Learned estimates of DFT results.

ML-r2SCAN+rVV10 predicts that LiY2Al5GeS12 (Fd-3m, #227) (remark: without LO-TO splitting) has a highest phonon wavenumber at q = 0 (without LO–TO splitting) of 449 1/cm. ML-r²SCAN predicts that a NbInSn(100) slab (Cmce, #64) has a γ_surf of 0.9 J m-2. ML-r²SCAN gives Sc2Pt5Sn (Cm) a Drude plasma frequency of 3.1 eV. ML-r2SCAN with HSE06's shift predicts that amorphous Sb–Te–S (78 at.% Sb, 7 at.% Te and 15 at.% S) (remark: a learned potential made the glass; this method failed a lab check) has an estimated Tauc optical gap of 0.3 eV. ML-r²SCAN gives a (103) slab of strontium lithium nitridoaluminate (LiSrAl3N4) (P-1, #2) an ionization potential of 3.3 eV. ML-r²SCAN gives a Na2Pt(11-2) slab (C2/m, #12) a γ_surf of 0.4 J m-2. ML-r2SCAN+rVV10 gives the TiSi2(111) (C54 structure)/Ni(111) interface (remark: this method failed a lab check) a work of separation of 3.9 J m-2. ML-r2SCAN+rVV10 gives MgTe2(110) [Pa-3] on SrTl(110) [Pm-3m] (remark: this method failed a lab check) a work of separation of 1.5 J m-2. ML-HSE06+SOC predicts that the In0.4375Ga0.5625As/InAs0.1875P0.8125 interface, coherently strained to (001)-oriented InP (remark: this method failed a lab check) has a band offset CBM(InAs0.1875P0.8125) − CBM(In0.4375Ga0.5625As) of 0.2 eV. ML-r²SCAN predicts that La6In2GaRh3 (Fm-3m, #225) has a shear elastic modulus of 19 GPa. ML-r2SCAN+rVV10 predicts that Ba2SiSe4 (Pnma) has a static dielectric constant κ of 15. ML-r2SCAN+D3 gives amorphous As–Te–Se (14 at.% As, 62 at.% Te and 24 at.% Se) (remark: a learned potential made the glass) an estimated electronic band gap ignoring tail states of 1.0 eV.